Estimates, from a fitted model

# ML-estimated longitudinal sound velocity [km·s⁻¹]; ML-estimated hardness [GPa]; ML-estimated Debye temperature [K]; ML-estimated thermal expansion coefficient [ppm/K]; ML-estimated heat conductivity [W/(m K)]
Ni4Sb6.2Sn5.8: 4.36 4.42 257 13 31.4
BaCaGe: 3.66 1.76 222 17 1.07
ZrRhIn (space group F-43m): 4.68 5.7 263 11 9.0
K3In3Si7O20: 6.3 7.0 503 8 3.49
Zr0.9Hf0.1I3.23: 2.32 1.22 124 28 0.71
Ag2Se0.97O0.03 (space group P212121): 3.14 0.368 160 21 0.330
Au0.75Si0.25: 3.27 3.00 160 17 29.5
Eu2CdSb2: 3.27 2.30 190 16 0.96
YbBaBS4: 4.14 3.16 251 13 1.36
InCu0.55Ag0.45Te2: 3.38 1.58 177 8 1.86
SmIPd: 2.91 2.14 157 19 0.86
GePbI4: 2.18 0.65 115 26 0.56
PrB: 4.43 4.98 294 8 17.3
MgOPd2Sb2 (space group F-43m, no. 216): 4.39 4.95 239 12 3.25
Mg2Bi0.01Sn0.098Si0.392Ge0.5 (space group Fm-3m, no. 225): 6.3 4.94 479 14 3.04
V2AlN0.98C0.02 (space group P63/mmc): 8.1 6.8 662 10 26.0
Co2O3: 7.8 16.4 619 8 17.2
Re3Si2: 5.4 13.3 343 7.5 12.9
Ca3Si6P2O18: 7.4 7.9 589 7.7 2.39
Ca0.9Ba0.1Br2: 3.16 0.54 177 26 1.06
SbI5 (space group P63/mmc, no. 194): 1.90 0.55 97.0 35 0.498
YP2: 6.0 7.5 408 10 3.45
RbLu7Se11: 3.44 2.85 195 11 1.67
Ti4PtBi2 (space group I4/mcm, no. 140): 3.96 4.37 237 12 2.02
BaCuSb: 3.91 2.64 250 15 2.58
LiGeAsO5: 6.0 5.9 506 9 4.61
CaBr2O2: 3.42 1.44 208 28 1.53
Ba2.99Bi0.5Sb1.5Yb0.01: 2.96 1.35 149 17 0.67
ZrIrAs: 5.0 6.6 316 9 5.4
Zn0.24Hg0.76Se: 3.20 0.62 166 4.8 0.96
Cu2.92Ag0.08SbSe4: 3.93 1.83 235 10 2.29